Rough figures, taken from calculations and perturbed at random

{"formula": "diamond", "case": "H_i interstitial", "xc": "approximate HSE06", "depth of the 0/-1 level below the CBM [eV]": 1.42}
{"formula": "bixbyite Y2O3", "case": "Hf_Y substitution", "xc": "approximate HSE06", "thermodynamic charge transition level (0/-1) from the valence band [eV]": 5.2}